About these data: all values are estimated by a machine-learned model of the named method and are neither calculated nor measured. Some random noise has been added.

Question: For the In-on-Si substitution at the interface of Si(001) with an overlayer of amorphous Sc0.9Al0.1O1.5 (remark: an idealized interface; a learned potential made the glass), what is the interfacial segregation energy in ML-r2SCAN? Answer: about 0.1 eV.
When P on a host lattice site sitting between the PtGa2 film and the SiGe(110) surface (remark: an idealized interface) is treated with ML-r2SCAN, the segregation energy (negative when the best interface site is more stable than a site inside the semiconductor) is -0.92 eV.
What does ML-r2SCAN give for the interface segregation energy (referenced to the dopant inside the semiconductor, negative if the best interface site attracts it) of a substitutional S atom located at the SiGe(110)/ZrGe boundary (remark: an idealized interface)? -2.6 eV.
Density functional theory with ML-r2SCAN puts the dopant segregation energy (positive if the dopant prefers the semiconductor interior to every interface site) for an interface between Ti2Cu3 and Si(001) containing one Mo atom in an interstitial position (remark: an idealized interface) at -2.2 eV.
The entry for B on the Si sublattice at the interface that Si(001) forms with amorphous Sn0.6Zn0.4O1.6 (remark: an idealized interface; a learned potential made the glass) records the ML-r2SCAN segregation energy as -0.22 eV.
System: the amorphous Y0.8Al0.2O1.5/Si(001) heterointerface hosting the Ga_Si substitutional defect (remark: an idealized interface; a learned potential made the glass); functional: ML-r2SCAN; interface segregation energy (lowest-energy interface site minus semiconductor bulk site): 0.06 eV.
We report the ML-r2SCAN interface segregation energy (lowest-energy interface site minus semiconductor bulk site) for one Fe atom in an interstitial position where Sc3Si5 meets Si(001) (remark: an idealized interface) as about -2.1 eV.
Within the ML-r2SCAN approximation, the dopant segregation energy (positive if the dopant prefers the semiconductor interior to every interface site) for the Hf interstitial at the plane of contact between ErPt3 (relaxed from COD 1524324) and SiGe(001) (remark: an idealized interface) takes the value -3.93 eV.
